Surrogate-model predictions

{"compound": "hexagonal V₂AlC (0001) on top of orthorhombic CrB (010)", "method": "ML-r2SCAN+rVV10", "work of separation [J/m²]": 6}
{"compound": "Y(0001) on Y2Si2O7(110) (thortveitite structure)", "method": "ML-r2SCAN+rVV10", "remark": "this method failed a lab check: a work of adhesion's change between two substrates", "work of separation [J/m²]": 1.4}